Learned estimates of DFT results for real and hypothetical materials (not simulated directly).

With ML-r2SCAN, we obtain for BaZnAs2O7 (P21/c, no. 14) (for T = 300 K) a heat capacity weighted anharmonic linewidth percent of frequency of 3.27.
Calculations on Y3Sc2Al2 (C2/c, no. 15) with ML-r2SCAN yield a wavelength (dip in reflectance) of 475 nm.
With ML-r2SCAN, we obtain for Y2Ni3CrGe4 (P-4m2, no. 115) a reflectance (633 nm) of 51.4 %.
Calculations on Hf15ZrCr2In18 (Immm, no. 71) with ML-r2SCAN yield an interband ε2 (1 eV) of 30.1.